Estimates from a network trained on simulations for known or invented materials.

Task: estimate the ML-r²SCAN+rVV10 with HSE06 band edges result for Cmcm ZrSi2(021) on R-3m GeSb2Te4(0001) (remark: this method failed a lab check).
Answer: Ec − EF at the interface 0.1 eV

Q: What does ML-r²SCAN+rVV10 with HSE06 band edges give for I4/mmm TiAl3(112) on R3m GeTe(11-20) (remark: this method failed a lab check)?
A: The Ec − EF at the interface is 0.5 eV.

Task: estimate the ML-r²SCAN+rVV10 with HSE06 band edges result for a SrGa₄(103) [I4/mmm] contact on CdSe(10-10) [P6₃mc] (remark: this method failed a lab check).
Answer: Ec − EF at the interface 0.0 eV

Q: What does ML-r²SCAN+rVV10 with HSE06 band edges give for a TiAlN₂(001) [P4/mmm] [rock salt (100)] contact on CaZrO₃(010) [Pnma] (remark: this method failed a lab check)?
A: The Ec − EF at the interface is 0.8 eV.